Estimates for ideal, clean interfaces

I4/mmm Pt2Si(112) on R-3m CuInO2(11-20) by surrogate r2SCAN+rVV10 (remark: this method failed a lab check: work of separation) → interfacial work of separation 1.82 J/m²
Ga (010) coating on NiGe (210) (MnP structure) by surrogate r2SCAN+rVV10 (remark: this method has passed no lab check, and failed one on pairs that react) → interfacial work of separation 1.89 J/m²
CsCl-type ErMg (100) covered by hexagonal Nb₂GaC (0001) by surrogate r2SCAN+rVV10 → interfacial work of separation 3.21 J/m²
h-YInO₃ (101̄0) covered by NaCl-type NdSb (100) by surrogate r2SCAN+rVV10 (remark: this method failed a lab check: work of separation) → interfacial work of separation 1.45 J/m²
cubic YPt₃ (110) covered by body-centered cubic Nb (110) by surrogate r2SCAN+rVV10 → interfacial work of separation 5.11 J/m²
Hf (0001) coating on B-terminated MgB₂ (0001) (aluminium diboride structure) by surrogate r2SCAN+rVV10 (remark: this method has passed no lab check, and failed one on pairs that react) → interfacial work of separation 7.71 J/m²
orthorhombic CaSnO₃ (100) covered by cubic CaS (100) by surrogate r2SCAN+rVV10 → interfacial work of separation 0.95 J/m²
Ce(001) on SrHfO3(001) (orthorhombic perovskite structure) by surrogate r2SCAN+rVV10 (remark: this method failed a lab check: a work of adhesion's change between two substrates) → interfacial work of separation 1.8 J/m²
bct In (110) covered by antiperovskite Ti₃AlC (100) by surrogate r2SCAN+rVV10 → interfacial work of separation 2.09 J/m²
cubic InAs (110) covered by cubic Ir (100) by surrogate r2SCAN+rVV10 (remark: this method failed a lab check: work of separation) → interfacial work of separation 3.18 J/m²
tetragonal CuInSe₂ (101) covered by orthorhombic Cu₂SnTe₃ (010) by surrogate r2SCAN+rVV10 (remark: this method failed a lab check: work of separation) → interfacial work of separation 0.34 J/m²
orthorhombic OsP₂ (101) covered by hexagonal YB₂ (112̄0) by surrogate r2SCAN+rVV10 (remark: this method failed a lab check: work of separation) → interfacial work of separation 3.21 J/m²
Pm-3m PrMg(100) on Fm-3m CaO(100) by surrogate r2SCAN+rVV10 (remark: this method failed a lab check: work of separation) → interfacial work of separation 0.7 J/m²
B2 HoHg (111) covered by orthorhombic BaAg₂ (011) by surrogate r2SCAN+rVV10 → interfacial work of separation 1.49 J/m²
P63/m Nb3Te4(10-10) on Fm-3m NaCl(100) by surrogate r2SCAN+rVV10 (remark: this method failed a lab check: work of separation) → interfacial work of separation 0.42 J/m²
rhombohedral RbPrSe₂ (101̄1) covered by cubic HfC (100) by surrogate r2SCAN+rVV10 (remark: this method failed a lab check: work of separation) → interfacial work of separation 0.37 J/m²